| compound | theory | remark | Schottky barrier height for electrons [eV] |
|---|---|---|---|
| Fm-3m Al(100) on Pnma NaMgF3(010) | ML-r2SCAN+rVV10 with HSE06 band edges | this method failed a lab check | 2.9 |
| Ag₂SiO₃(010) covered by Co₂MnSn(110) | ML-r2SCAN+rVV10 with HSE06 band edges | this method failed a lab check | 0.5 |
| LiCl(100) covered by TaAs(101) | ML-r2SCAN+rVV10 with HSE06 band edges | this method failed a lab check | 3.7 |
| AlN(101̄0) covered by Fe(111) | ML-r2SCAN+rVV10 with HSE06 band edges | this method failed a lab check | 2.8 |